Estimates for ideal, clean interfaces

When Cmcm Pd3S(111) on I41md NbP(103) is calculated with estimated r²SCAN+rVV10, the work of separation is 3.11 J/m².
We ran estimated r²SCAN+rVV10 on Nb2B3(010) [Cmcm] on top of CuS2(110) [Pa-3] and found that its work of separation is 3.81 J/m².
When Zr9S2(001) [I4_1/amd] on top of V3Sb(100) [Pm-3n] is calculated with estimated r²SCAN+rVV10, the work of separation is 3.77 J/m².
We ran estimated r²SCAN+rVV10 on Pm-3n V3Sb(111) on P41212 Ti5Si4(100) and found that its work of separation is 4.34 J/m².
When Ir(110) [Fm-3m] on top of CoF2(110) [P4_2/mnm] is calculated with estimated r²SCAN+rVV10 (remark: this method failed a lab check: work of separation), the work of separation is 1.12 J/m².
We ran estimated r²SCAN+rVV10 on P21/c NdS2(100) on Pnma SrZrO3(010) and found that its work of separation is 1.4 J/m².
When LiRhO2(10-14) [R-3m] on top of InP(110) [F-43m] is calculated with estimated r²SCAN+rVV10, the work of separation is 1.46 J/m².
We ran estimated r²SCAN+rVV10 on the Cd(0001)/CaTiO3(100) interface (remark: this method failed a lab check: a work of adhesion's change between two substrates) and found that its work of separation is 0.52 J/m².
When PdSi(011) [Pnma] on top of Nb3Te4(10-10) [P6_3/m] is calculated with estimated r²SCAN+rVV10, the work of separation is 1.52 J/m².
We ran estimated r²SCAN+rVV10 on CaAg(111) [Cmcm] on top of BeO(11-20) [P6_3mc] (remark: this method failed a lab check: work of separation) and found that its work of separation is 0.55 J/m².
We ran estimated r²SCAN+rVV10 on TmMg(110) [Pm-3m] on top of Cu(110) [Fm-3m] and found that its work of separation is 3 J/m².
We ran estimated r²SCAN+rVV10 on SiO2(001) [I-42d] on top of Ca4Sb2O(001) [I4/mmm] and found that its work of separation is 2.14 J/m².
We ran estimated r²SCAN+rVV10 on V(110) on Ta3N5(110) (pseudobrookite structure) (remark: this method failed its lab check) and found that its work of separation is 3.8 J/m².
When TiAlN2(110) [P4/mmm] [rock salt (100)] on top of ScPtSb(100) [F-43m] is calculated with estimated r²SCAN+rVV10 (remark: this method failed a lab check: work of separation), the work of separation is 1.34 J/m².
When Pa-3 CuS2(100) on Pm-3m BaSnO3(110) is calculated with estimated r²SCAN+rVV10 (remark: this method failed a lab check: work of separation), the work of separation is 0.78 J/m².
We ran estimated r²SCAN+rVV10 on Pm-3m ScAl3(100) on Pbcm CaNb2O4(100) (remark: this method failed a lab check: work of separation) and found that its work of separation is 1.48 J/m².
When ZnTe(111)B [F-43m] on top of CsS(010) [Immm] is calculated with estimated r²SCAN+rVV10, the work of separation is 0.38 J/m².
We ran estimated r²SCAN+rVV10 on YGa2(0001) [P6/mmm] on top of Au(111) [Fm-3m] and found that its work of separation is 2.9 J/m².
When Im-3m V(100) on Fm-3m SnTe(110) is calculated with estimated r²SCAN+rVV10 (remark: this method failed a lab check: work of separation), the work of separation is 2.33 J/m².
We ran estimated r²SCAN+rVV10 on La10Si8O3(10-10) [P6/mmm] on top of V3B2(100) [P4/mbm] and found that its work of separation is 3.36 J/m².
We ran estimated r²SCAN+rVV10 on Sn(110) [I4_1/amd] on top of Cr(100) [Im-3m] and found that its work of separation is 2.38 J/m².
When MoSi2(101) [I4/mmm] on top of LaAlO3(11-20) [R-3c] is calculated with estimated r²SCAN+rVV10 (remark: this method failed a lab check: work of separation), the work of separation is 1.48 J/m².
When Pd(100) [Fm-3m] on top of ZrAl3(001) [I4/mmm] is calculated with estimated r²SCAN+rVV10, the work of separation is 5.91 J/m².
When SrPd5(11-21) [P6/mmm] on top of YAg(110) [Pm-3m] is calculated with estimated r²SCAN+rVV10, the work of separation is 3.34 J/m².